According to ML-r2SCAN+rVV10, K2InAlSi4 in Cc, No. 9 (temperature: 300) has a mean lattice thermal conductivity with one isotope of each element at 300 K by the Boltzmann equation in r2SCAN of 2.18 W/(m K).

At the ML-r2SCAN level, AlTaO4 in Cmmm, No. 65 shows a hole mass of 1.73 m_e.